Output of a DFT surrogate for materials that may not exist:

When a-Ti-Ge-O (cation ratio Ti:Ge = 62:38) is calculated with an ML model of a learned potential, the mass density is 3.9 g/cm3.
When a-Se-Si-Ge-S (18 at.% Si, 15 at.% Ge and 15 at.% S, balance Se) is calculated with an ML model of a learned potential, the mass density is 3.2 g/cm3.
When a-Te-Sb-Ge-As-Se (35 at.% Sb, 9 at.% Ge, 8 at.% As and 4 at.% Se, balance Te) is calculated with an ML model of a learned potential, the mass density is 5.8 g/cm3.
When a-SiSrON (34.8 at.% Si, 3.9 at.% Sr, 36.8 at.% O and 24.5 at.% N) is calculated with an ML model of a learned potential, the mass density is 2.8 g/cm3.
We ran an ML model of a learned potential on amorphous Ge22Se78 and found that its mass density is 3.9 g/cm3.
We ran an ML model of a learned potential on a-As-Se-Ge-S (27 at.% Se, 26 at.% Ge and 12 at.% S, balance As) and found that its mass density is 4.2 g/cm3.
When amorphous Al51Ta40Si9 oxide is calculated with an ML model of a learned potential, the mass density is 4.9 g/cm3.
When amorphous Al63Ge33Y4 oxide is calculated with an ML model of a learned potential, the mass density is 3.4 g/cm3.